Estimated by a model fitted to DFT

compound & space group & system & method & remark & transition level above valence band (0/-1) [eV] \\
\hline
monoclinic HfO2 & P21/c & 1NN complex of interstitial Cr with Si at a site normally held by Hf & ML-predicted HSE06 & shallow levels aren't counted & 4.55 \\